{"compound": "Mg2EuLi6H12", "space_group": "P-3m1, no. 164", "system": "(0001) face", "method": "ML-DFT-r2SCAN", "surface energy [J m⁻²]": 0.32}
{"compound": "Co2Pt3O8", "space_group": "P4332", "method": "ML-r²SCAN+U", "valence-band hole effective mass [mₑ]": 8.0}
{"compound": "6H-SiC (000-1)/Mg3La interface", "method": "ML-r²SCAN with HSE06 band edges", "remark": "this method failed a lab check", "electron injection barrier [eV]": 1.07}
{"compound": "Rh dissolved in Mo at 600 K", "method": "ML-DFT-r2SCAN", "Gibbs free energy of grain boundary segregation [eV]": -1.25}
{"compound": "CuDySrSe3", "space_group": "Pnma, no. 62", "method": "ML-DFT-r2SCAN", "κL (avg., isotopically pure, 300 K, r2SCAN-BTE) [W/(m K)]": 1.61}
{"compound": "K2La2PaSe6", "space_group": "C2/m", "method": "ML-r²SCAN+rVV10", "electron effective mass [mₑ]": 3.5}
{"compound": "Sb (0001)/Zr-terminated SrZrO3 (101) stack", "method": "ML-r²SCAN+rVV10", "remark": "this method failed a lab check", "ideal work of separation [J m⁻²]": 0.41}
{"compound": "SrS", "space_group": "Fm-3m, no. 225", "system": "Li dopant on a Sr site", "method": "ML-DFT-HSE06", "remark": "further charges may be stable", "(0/-1) CTL above the VBM [eV]": 0.46}
{"compound": "amorphous La36Se64", "method": "ML-DFT-r2SCAN", "remark": "a learned potential made the glass", "zero-frequency dielectric constant": 23.7}
{"compound": "MgCd2Se2S", "space_group": "Cmc21", "system": "Cl on Se's site", "method": "ML-DFT-HSE06", "remark": "further charges may be stable", "(0/-1) CTL above the VBM [eV]": 2.61}
{"compound": "AgMg (110)/Li3PO4 (110) stack", "method": "ML-r²SCAN+rVV10 with HSE06 band edges", "electron injection barrier [eV]": 3.74}
{"compound": "ZrKCsS3", "space_group": "C2/c, no. 15", "method": "ML-DFT-HSE06", "high-frequency dielectric constant ε∞": 3.87}
{"compound": "film of CuInO2 (01-12) on BaSnO3 (110)", "method": "ML-r²SCAN+rVV10 with HSE06 band edges", "valence-band edge of CuInO2 above that of BaSnO3 [eV]": 2.06}
{"compound": "AgBa2Sb", "space_group": "Fm-3m, no. 225", "system": "Sc dopant on a Sb site, at the allowed chemical potentials that minimize its formation energy", "method": "ML-r²SCAN+rVV10 with HSE06 band edges", "remark": "further charges may be stable", "defect formation energy at mid-gap [eV]": 2.29}
{"compound": "non-crystalline AlSiScON (19.1 at.% Al, 13.2 at.% Si, 7.6 at.% Sc, 47.5 at.% O and 12.6 at.% N)", "method": "ML-DFT-r2SCAN", "remark": "a learned potential made the glass", "ΔEf [eV atom⁻¹]": -2.72}
{"compound": "Sn3NiCu2S8", "space_group": "R-3m, no. 166", "system": "(10-14) face, from the bulk band edges", "method": "ML-DFT-HSE06", "ionization potential [eV]": 6.23}